Estimates from a network trained on simulations for real and hypothetical materials (not first-principles results).

Compound, Symmetry, Case, Theory, Remark, Valence band maximum below the vacuum level [eV]
SrSbVO5, "Pbca, no. 61", "(010) slab, from the bulk band edges", ML-HSE06 hybrid DFT, -, 7.00
AcTa3O9, P63/mcm, "(10-10) surface, from the bulk band edges", ML-r2SCAN meta-GGA, -, 7.26
AgBaBS3, "Pnma, no. 62", "(001) slab, from the bulk band edges", ML-HSE06 hybrid DFT, -, 5.79
PtTi5O12, "P21212, no. 18", "(201) slab, from the bulk band edges", ML-r2SCAN meta-GGA, -, 7.03
Ba3NiPtO6, "R-3c, no. 167", "(11-20) slab, from the bulk band edges", ML-r²SCAN+U, -, 2.91
CaZnSe2, "R3m, no. 160", "(11-20) slab, from the bulk band edges", ML-HSE06 hybrid DFT, -, 5.33
Zn2GeSiN4, "Pmn21, no. 31", "(010) slab, from the bulk band edges", ML-HSE06 hybrid DFT, -, 6.23
MgGeTeO6, P312, "(11-22) surface, from the bulk band edges", ML-HSE06 hybrid DFT, -, 9.26
NaCuF3, P21/c, "(001) surface, from the bulk band edges", ML-HSE06 hybrid DFT, -, 7.36
anti-La2O3-type Mg3Sb2, -, "(01-11) slab, from the bulk band edges", ML-HSE06 hybrid DFT, -, 4.16
C4H12ORe, "C2/c, no. 15", "(10-1) slab, from the bulk band edges", ML-HSE06 hybrid DFT, -, 5.35
AlNSeBr3, "P21/c, no. 14", "(010) slab, from the bulk band edges", ML-r2SCAN meta-GGA, -, 6.93
Gd2BeIrO6, "P21/c, no. 14", "(11-3) slab, from the bulk band edges", ML-r2SCAN meta-GGA, -, 4.92
LiB2PN4, "I-42m, no. 121", "(110) slab, from the bulk band edges", ML-HSE06 hybrid DFT, -, 6.96
Cs3GaSe3, "C2/m, no. 12", "(100) slab, from the bulk band edges", ML-HSE06 hybrid DFT, -, 4.03
VFe15P64, "C2, no. 5", "(100) slab, from the bulk band edges", ML-r²SCAN+rVV10, -, 5.26
Dy2O2Se, "P-3m1, no. 164", "(10-10) slab, from the bulk band edges", ML-r2SCAN meta-GGA, 4f levels left out, 5.85
LiInSe2, "I-42d, no. 122", "(102) slab, from the bulk band edges", ML-HSE06 hybrid DFT, -, 6.60
Ag2MgSiTe2Se2, "C2, no. 5", "(021) slab, from the bulk band edges", ML-r²SCAN+rVV10, -, 5.63
CuPSe2, "Pbcn, no. 60", "(211) slab, from the bulk band edges", ML-HSE06 hybrid DFT, -, 5.59
GaV3O9, "C2/c, no. 15", "(100) slab, from the bulk band edges", ML-r2SCAN meta-GGA, -, 8.73
chalcopyrite BeGeP2, -, "(102) slab, from the bulk band edges", ML-HSE06 hybrid DFT, -, 5.79
Mg4P2O, "P4/n, no. 85", "(001) slab, from the bulk band edges", ML-HSE06 hybrid DFT, -, 4.61
LiSiS2, "R3, no. 146", "(0001) slab, from the bulk band edges", ML-HSE06 hybrid DFT, -, 5.40